ML estimates (not simulated directly).

Calculations on Al(111) on top of MgF2(110) with ML-r2SCAN+rVV10 with HSE06 band edges (remark: this method failed a lab check) yield an Ec − EF at the interface of 2.2 eV.
Calculations on Mo2GaC(0001) on top of Sr2SnS4(010) with ML-r2SCAN+rVV10 with HSE06 band edges (remark: this method failed a lab check) yield an Ec − EF at the interface of 0.9 eV.